Predictions of a model fitted to DFT for possibly hypothetical materials

Formula	Method	Remark	ΔE_f [eV per atom]
amorphous As55Sr27Al18 oxide	ML-r²SCAN	a learned potential made the glass	-2.50
amorphous S42Ge28Ga18Si12	ML-r2SCAN+D3	a learned potential made the glass	-0.30
amorphous Se60As27Ga13	ML-r2SCAN+D3	a learned potential made the glass	-0.19
amorphous SiO2–Al2O3–Y2O3 (65.8 mol% SiO2, 21.5 mol% Al2O3, 12.8 mol% Y2O3)	ML-r²SCAN	a learned potential made the glass	-3.15
amorphous Al0.5Si0.31Y0.19O1.18N0.31	ML-r²SCAN	a learned potential made the glass	-2.75
amorphous Se67Si18As15	ML-r2SCAN+D3	a learned potential made the glass	-0.22
amorphous Ga0.85Y0.1Sr0.05O0.8N0.45	ML-r²SCAN	a learned potential made the glass	-1.81
amorphous Te90Al6Ga4	ML-r2SCAN+D3	a learned potential made the glass	0.02
amorphous Te46Ge30Se19Sb5	ML-r2SCAN+D3	a learned potential made the glass	-0.01
amorphous As47Te43Ge10	ML-r2SCAN+D3	a learned potential made the glass	0.11
amorphous Sr0.37Si0.36Y0.27O1.03N0.31	ML-r²SCAN	a learned potential made the glass	-2.85
amorphous S49Ge48As3	ML-r2SCAN+D3	a learned potential made the glass	-0.16